Calculated results with some random noise added

monoclinic HfO2 [P21/c, monoclinic], complex formed by a Ba dopant on a Hf site and a Sn dopant on a Hf site by approximate HSE06 (remark: some electrons of Ba_Hf–Sn_Hf(-4) may be the host's own; the host may rearrange around Ba_Hf–Sn_Hf(-4)) → binding energy (positive if they attract) (Ba_Hf(-2) + Sn_Hf(-2) → Ba_Hf–Sn_Hf(-4)) -0.81 eV